Rough figures, taken from calculations and perturbed at random

- 4H-SiC (P6₃mc), boron on the carbon site adjacent to phosphorus on the silicon site: approximate HSE06 binding energy (positive if they attract) (between neutral defects) 4.05 eV
- β-Ga2O3 (C2/m), Fe on Ga's site next to Sn on Ga's site: approximate HSE06 binding energy (positive if they attract) (between neutral defects) 0.6 eV
- HfZrO4 (Pc), C on O's site next to Ga on Hf's site, an ordered alloy: approximate HSE06 binding energy (positive if they attract) (C_O(-2) + Ga_Hf(-1) → C_O–Ga_Hf(-3)) 0.46 eV
- alpha-Al₂O₃, silicon on the aluminum site adjacent to titanium on the aluminum site: approximate HSE06 transition level above valence band (-2/-3) 7.56 eV
- wurtzite AlN, scandium on the aluminum site adjacent to interstitial hydrogen: approximate HSE06 binding energy (positive if they attract) (Fermi level at the conduction band's bottom) 0.36 eV
- alpha-SnO, gallium on the tin site adjacent to yttrium on the tin site: approximate HSE06 binding energy (positive if they attract) (between neutral defects) 1.18 eV
- HfO2 (P21/c), N migration by the vacancy mechanism, monoclinic, on O's site, paired with a vacancy of O, charge -1: approximate r²SCAN migration barrier (along [0 1 0]) 3.11 eV
- wurtzite GaN (P6₃mc), indium on the gallium site adjacent to zinc on the gallium site: approximate HSE06 binding energy (positive if they attract) (In_Ga(0) + Zn_Ga(-1) → In_Ga–Zn_Ga(-1)) -0.15 eV
- zincblende AlAs, vacancy-assisted diffusion of substitutional tin on aluminum sites, -2 charge state: approximate HSE06 migration barrier (in all three dimensions) 1.32 eV
- tetragonal Hf1 O4 Si1 (I4₁/amd), lanthanum on the hafnium site adjacent to titanium on the hafnium site: approximate HSE06 binding energy (positive if they attract) (La_Hf(0) + Ti_Hf(0) → La_Hf–Ti_Hf(0)) 0.59 eV
- diamond (C), substitutional tin adjacent to interstitial hydrogen: approximate HSE06 binding energy (positive if they attract) (Sn_C(0) + H_i(+1) → Sn_C–H_i(+1)) 1.2 eV
- Si-I, substitutional carbon adjacent to substitutional indium: approximate HSE06 binding energy (positive if they attract) (Fermi level at mid-gap) 0.79 eV
- bixbyite Y₂O₃, silicon on the yttrium site adjacent to zirconium on the yttrium site: approximate HSE06 transition level above valence band (0/-1) 4.89 eV
- wurtzite ZnO, oxygen divacancy: approximate HSE06 (remark: v_O–v_O(+4) may not be converged) transition level above valence band (+4/+2) 0.55 eV
- cubic Te1 Zn1 (F4̄3m), aluminum on the zinc site adjacent to interstitial hydrogen: approximate HSE06 binding energy (positive if they attract) (Al_Zn(+1) + H_i(+1) → Al_Zn–H_i(+2)) -0.62 eV
- monoclinic Ga1 In1 O4 Zn1 (P2/m), zinc-on-gallium antisite adjacent to a vacancy on the gallium sublattice, an ordered alloy: approximate HSE06 (remark: the host may rearrange around Zn_Ga–v_Ga(0); the host may rearrange around v_Ga(0); v_Ga can rearrange into a lower defect) binding energy (positive if they attract) (Zn_Ga(0) + v_Ga(0) → Zn_Ga–v_Ga(0)) 1.45 eV
- monoclinic ZrO₂ (P2₁/c), carbon on the oxygen site adjacent to strontium on the zirconium site: approximate HSE06 (remark: C_O–Sr_Zr(+4) is lower with its parts further apart; the host may rearrange around C_O–Sr_Zr(+4); C_O–Sr_Zr(+4) may not be converged) transition level above valence band (+4/+2) 2.42 eV
- orthorhombic N2 O1 Si2 (Cmc2₁), aluminum on the silicon site adjacent to interstitial hydrogen: approximate HSE06 binding energy (positive if they attract) (between neutral defects) 5.32 eV
- zinc-blende GaAs (F-43m), As on Ga's site next to Sn on Ga's site: approximate HSE06 binding energy (positive if they attract) (between neutral defects) -0.21 eV
- diamond-cubic Ge (Fd3̄m), substitutional aluminum adjacent to substitutional gallium: approximate HSE06 (remark: Al_Ge–Ga_Ge(0) may not be converged; Al_Ge–Ga_Ge(-1) may not be converged) transition level above valence band (0/-1) 0.03 eV
- β-Si₃N₄, magnesium on the silicon site adjacent to titanium on the silicon site: approximate HSE06 transition level above valence band (-1/-2) 1.11 eV
- ordered zincblende Si₀.₅Ge₀.₅, interstitial tungsten diffusion, neutral: approximate HSE06 (remark: At the highest saddle the closed shell isn't the lowest electronic state; If the spin changes on the way, to 2 unpaired electrons, the barrier in r2SCAN could be as low as 2.16 eV; If the spin changes on the way, to 2 unpaired electrons, the barrier in HSE06 could be as low as 2.18 eV; If the spin changes on the way, to 4 unpaired electrons, the barrier in r2SCAN in the smaller cell could be as low as 2.20 eV) migration barrier (in all three dimensions) 2.23 eV
- 2H-MoS₂, carbon on the sulfur site adjacent to phosphorus on the sulfur site: approximate HSE06 binding energy (positive if they attract) (between neutral defects) 0.66 eV
- α-quartz SiO₂, interstitial gold diffusion, -1 charge state: approximate r²SCAN migration barrier (along [0 0 1]) 0.07 eV